These notes report only estimates from a machine-learned model of what the named methods would give, not calculations or measurements. Some random noise has been added.

The estimated HSE06 functional places the complex binding energy (sum of the two neutral formation energies minus that of the neutral pair) for a defect pair in ZnTe (F-43m) with the Pd_i defect next to N substituting for Te at about 1.9 eV.
Question: For one vanadium atom in an interstitial position in the first coordination shell of an interstitial Zn atom in CdTe (F-43m), what is the neutral binding energy (referenced to the two isolated neutral defects, positive if pairing is favoured) in estimated HSE06? Answer: 1.49 eV.
When one Zr atom in place of a host Ti atom in the first coordination shell of Sn on the Ti sublattice in tetragonal SrTiO3 is treated with estimated HSE06, the defect-pair binding energy (all species neutral, positive for attraction) is 0.5 eV.
The pair binding energy obtained with estimated HSE06 for the 1NN complex of one Re atom in place of a host Si atom with Ti occupying one Si site in 4H-SiC (remark: all defects neutral) is 0.53 eV.
In estimated HSE06, the pair binding energy (neutral charge states, negative if unbound) associated with the nearest-neighbour pair of the Ga_Y substitutional defect and a single C atom replacing O in bixbyite Y2O3 is 1.45 eV.
Here the binding energy for the nearest-neighbour pair of Cu at a site normally held by Zr and one Co atom in an interstitial position in zircon, ZrSiO4 (remark: all defects neutral) is given by estimated HSE06 as about 6.8 eV.
The entry for a single Fe interstitial in the first coordination shell of Cu at a site normally held by W in WS2 (P63/mmc) records the estimated HSE06 defect-pair binding energy (all species neutral, positive for attraction) as about 2.9 eV.
In estimated HSE06, the defect-defect binding energy associated with the nearest-neighbour configuration of one Mo atom in place of a host Al atom and a single Mg atom replacing Al in Al2O3 (R-3c) (remark: all defects neutral) is about 2.1 eV.
If estimated HSE06 is used for the nearest-neighbour pair of the Ru_Ga substitutional defect and Ti at an interstitial site in GaN (P63mc), the resulting neutral-state binding energy is 2.1 eV.
Based on estimated HSE06, the defect-pair binding energy for substitutional Cu on the Zn site next to the Br_Se substitutional defect in ZnSe (remark: all defects neutral) is estimated at 2.4 eV.
The value we adopt for the estimated HSE06 pair binding strength (energy by which the neutral pair lies below its separate neutral constituents) of the Sb-on-As substitution and O at a site normally held by As in adjacent positions in the zinc-blende AlAs lattice is 0.24 eV.
For a complex of an extra Pd atom between lattice sites and Si on the P sublattice at nearest-neighbour separation in InP, the binding energy (energy released when two neutral defects form a neutral pair) expected from estimated HSE06 is 1.2 eV.
